Task: estimate the ML-r2SCAN+rVV10 result for rhombohedral La<sub>8</sub>As<sub>4</sub>PS<sub>3</sub> (R-3m).
Answer: K<sub>0</sub> 79 GPa

Q: What does ML-r2SCAN with hybrid band edges give for the Si–a-Be<sub>0.8</sub>La<sub>0.2</sub>O<sub>1.1</sub> interface (remark: a learned potential made the glass; this method failed a lab check)?
A: The conduction band offset of Be<sub>0.8</sub>La<sub>0.2</sub>O<sub>1.1</sub> with respect to Si is 2.38 eV.

Q: What does ML-r2SCAN+rVV10 give for rhombohedral Ag<sub>3</sub>TeSe<sub>3</sub>Cl (R3m)?
A: The m<sub>h</sub>* is 0.83 m_e.

Task: estimate the ML-r2SCAN+rVV10 with HSE06 band edges result for P4/nmm NaMgAs(001) on I-42m Ag2BaGeS4(110), fit 2.
Answer: valence band offset of NaMgAs with respect to Ag<sub>2</sub>BaGeS<sub>4</sub> 0.29 eV

Q: What does ML-r2SCAN give for rhombohedral Al<sub>4</sub>Zn<sub>2</sub>O<sub>7</sub>F (R3m)?
A: The formation energy per atom is -2.82 eV per atom.

Q: What does ML-r2SCAN give for Ho2OSeF2 (P63/m)?
A: The K<sub>0</sub> is 109 GPa.

Task: estimate the ML-HSE06 result for N<sub>S</sub> in cubic VCu<sub>3</sub>S<sub>4</sub> (P-43m) (remark: further charges may be stable).
Answer: charge-state transition level (0/-) referenced to the VBM 0.60 eV

Task: estimate the ML-r2SCAN+rVV10 with HSE06 band edges result for the α-Li<sub>2</sub>O (111)/benitoite-type BaTiSi<sub>3</sub>O<sub>9</sub> (0001) heterojunction.
Answer: valence band offset of Li<sub>2</sub>O with respect to BaTiSi<sub>3</sub>O<sub>9</sub> 1.21 eV

Q: What does ML-r2SCAN+rVV10 with HSE06 band edges give for Pb<sub>Zr</sub> in rhombohedral ZrPbBa<sub>3</sub>S<sub>6</sub> (R-3c) (remark: further charges may be stable)?
A: The charge-state transition level (0/-) referenced to the VBM is 0.71 eV.

Q: What does ML-r2SCAN give for rhombohedral PaBiLi<sub>2</sub>O<sub>6</sub> (R-3)?
A: The m<sub>h</sub>* is 2.14 m_e.

Q: What does ML-r2SCAN+rVV10 give for face-centered cubic Pd (110) on a hexagonal YSi<sub>2</sub> (10-11) substrate (remark: this method failed a lab check)?
A: The work of interfacial separation is 4.25 J m-2.

Q: What does ML-r2SCAN with HSE06 band edges give for V<sub>Si</sub> in orthorhombic Cd<sub>2</sub>BaSi<sub>2</sub>O<sub>7</sub> (Cmcm) (remark: further charges may be stable)?
A: The charge-state transition level (0/-) referenced to the VBM is 2.50 eV.

Q: What does ML-r2SCAN with HSE06 band edges give for β-Ga<sub>2</sub>O<sub>3</sub> (100) covered by HfRu (remark: this method failed a lab check)?
A: The electron barrier height is 0.14 eV.

Task: estimate the ML-HSE06 result for orthorhombic KHg<sub>2</sub>SO<sub>3</sub>Cl<sub>3</sub> (C222).
Answer: estimated E<sub>gap</sub> 3.99 eV

Task: estimate the ML-PBEsol result for Mg20Al9Ga3 (P3m1).
Answer: resistivity ρ at 300 K 27.5 μΩ·cm

Q: What does ML-r2SCAN+rVV10 give for orthorhombic PNF<sub>2</sub> (Cmc2<sub>1</sub>)?
A: The m<sub>h</sub>* is 4.9 m_e.